Estimated by a model fitted to DFT

| crystal | space group | system | method | remark | charge transition level (0/-1) below the conduction band minimum [eV] |
|---|---|---|---|---|---|
| monoclinic HfO2 | P21/c | boron atom occupying a hafnium site next to tantalum replacing a hafnium atom | ML-estimated HSE06 | shallow levels aren't counted | 0.91 |